{"formula": "As-doped Ir at 800 K", "xc": "ML-DFT (r2SCAN)", "ΔG_seg (bulk → GB) [eV]": -1.1}
{"formula": "W-doped Al at 750 K", "xc": "ML-DFT (r2SCAN)", "ΔG_seg (bulk → GB) [eV]": -0.3}
{"formula": "Hf-doped Pt at 600 K", "xc": "ML-DFT (r2SCAN)", "ΔG_seg (bulk → GB) [eV]": -0.1}
{"formula": "Cr-doped Ta at 700 K", "xc": "ML-DFT (r2SCAN)", "ΔG_seg (bulk → GB) [eV]": -0.6}